# Output of a DFT surrogate for materials that may not exist (not first-principles results)

| crystal | space group | case | functional | heat-capacity-weighted anharmonic linewidth (% of frequency) |
|---|---|---|---|---|
| SnZrBa2O6 | Pc, #7 | temperature: 300 K | ML-r2SCAN | 2.28 |
| ZnHg2P4 | Pnma, #62 | temperature: 300 K | ML-r2SCAN | 2.66 |
| VSbO5 | C2/m, #12 | temperature: 300 K | ML-r2SCAN | 2.56 |
| Ge2CrSbO6 | P21/c, #14 | temperature: 300 K | ML-r²SCAN+U | 1.94 |
| lithium carbodiimide | P21/c, #14 | temperature: 300 K | ML-r2SCAN | 2.40 |
| Hg2RbO2I | P6222, #180 | temperature: 300 K | ML-r²SCAN+rVV10 | 5.20 |
| Lu4Ge6H3S3N11 | P4mm, #99 | temperature: 300 K | ML-r2SCAN | 2.22 |
| yttrium oxide sulfide | Immm, #71 | temperature: 300 K | ML-r²SCAN+rVV10 | 1.43 |
| Mo2Al5ScO13 | Cmcm, #63 | temperature: 300 K | ML-r2SCAN | 1.36 |
| KTe3S6F | R-3 | at 300 K | ML-r2SCAN | 6.89 |
| InCoSeO6 | C2/c, #15 | temperature: 300 K | ML-r²SCAN+U | 1.05 |
| GeAs2O5 | P21, #4 | temperature: 300 K | ML-r2SCAN | 2.78 |
| ZnCs4P2 | R-3m, #166 | temperature: 300 K | ML-r²SCAN+rVV10 | 4.87 |
| ordered Mg0.5Zn0.5Se0.5S0.5 | P3m1, #156 | temperature: 300 K | ML-r²SCAN+rVV10 | 0.97 |
| TiAuF6 | C2/m, #12 | temperature: 300 K | ML-r²SCAN+U | 6.90 |
| LaSiTe3 | P-31m, #162 | temperature: 300 K | ML-r²SCAN+rVV10 | 1.48 |
| PtPr2O4 | Cmce, #64 | temperature: 300 K | ML-r2SCAN | 2.04 |
| Bi2AcO4Br | P4/mmm, #123 | temperature: 300 K | ML-r2SCAN | 3.11 |
| BiRaO2Cl | Cmcm, #63 | temperature: 300 K | ML-r2SCAN | 2.81 |
| RbSn2(PO4)3 | R-3c | at 300 K | ML-r2SCAN | 3.67 |
| PtCs2C3S8 | Pnna, #52 | temperature: 300 K | ML-r²SCAN+rVV10 | 3.44 |
| Cu2Al4Ge5O18 | Cccm | at 300 K | ML-r²SCAN+U | 1.47 |
| praseodymium gallate | R-3c, #167 | temperature: 300 K | ML-r2SCAN | 4.03 |
| Pa6SiO17 | Cmce | at 300 K | ML-r2SCAN | 3.08 |